# Approximate values from a learned model

- CrH₁₂N₄O₄Pd (I4₁/amd), at 300 K: ML-r²SCAN+rVV10 lattice thermal conductivity in 100 nm grains 2.22 W/(m K)
- lanthanum cobalt aluminum sulfide La₃CoAlS₇ (P6₃), at 300 K: ML-r²SCAN lattice thermal conductivity in 100 nm grains 1.00 W/(m K)
- Sr3Ga3SbSi2O14 (P321), at 300 K: ML-r²SCAN lattice thermal conductivity in 100 nm grains 1.61 W/(m K)
- MnZn3O5 (Cmcm), at 300 K: ML-r²SCAN+U lattice thermal conductivity in 100 nm grains 3.88 W/(m K)
- C₆H₅N₅ (Cc), at 300 K: ML-r²SCAN lattice thermal conductivity in 100 nm grains 2.10 W/(m K)
- calcium manganese tungsten nitride Ca₂MnWN₄ (Pmn2₁), at 300 K: ML-r²SCAN lattice thermal conductivity in 100 nm grains 5.8 W/(m K)
- strontium gold selenide SrAu₂Se₄ (I4₁/a), at 300 K: ML-r²SCAN lattice thermal conductivity in 100 nm grains 2.43 W/(m K)
- corundum-type Mg₄Nb₂O₉, at 300 K: ML-r²SCAN+U lattice thermal conductivity in 100 nm grains 4.9 W/(m K)
- scandium gallium oxide ScGa₇O₁₂ (P1̄), at 300 K: ML-r²SCAN lattice thermal conductivity in 100 nm grains 6.1 W/(m K)
- As₂Bi₂KMg₄P (P1̄), at 300 K: ML-r²SCAN+rVV10 lattice thermal conductivity in 100 nm grains 1.06 W/(m K)
- AsRhSe (P2₁3), at 300 K: ML-r²SCAN lattice thermal conductivity in 100 nm grains 12.3 W/(m K)
- Ba2TiO4 (Pnma), at 300 K: ML-r²SCAN lattice thermal conductivity in 100 nm grains 1.06 W/(m K)